Approximate values from a learned model for real and hypothetical materials

Pb2(OH)2FCl (space group Cm) was studied in ML-r2SCAN meta-GGA, where its energy of formation equals -1.48 eV/atom.
Within ML-r2SCAN meta-GGA, CaAs₂B₂ (space group Fddd, no. 70) is found to have a predicted band gap of 0.46 eV.
orthorhombic GeS(100) deposited on hexagonal WS₂(0001) was studied in ML-r2SCAN+rVV10 with HSE06 band edges, where its valence offset (film less substrate) equals 0.29 eV.
Within ML-r2SCAN meta-GGA, crystalline Ti₃HfN₄/HfO₂ (remark: a learned potential made the glass) is found to have a unrelaxed work of separation of 2.01 J/m².
Be₂I₃Cl (space group Cm, no. 8) was studied in ML-r2SCAN+rVV10, where its mean electron mass equals 0.86 m_e.
Ba₃NaSbO₆ (space group R3̄c, no. 167) was studied in ML-r2SCAN+rVV10, where its mean electron mass equals 0.46 m_e.
Within an ML model of a dielectric-dependent hybrid + SOC, β-Al0.75In0.5Ga0.75O3/β-Al0.5Ga1.5O3 on β-In0.25Ga1.75O3(010) (remark: this method failed a lab check) is found to have an electron barrier from the first layer into the second of 0.40 eV.
Mg3GaP8Rh12 (space group R-3m) was studied in ML-r2SCAN, quasi-harmonic to first order, where its mean linear thermal expansion at 300 K by r2SCAN equals 11.0 10⁻⁶/K.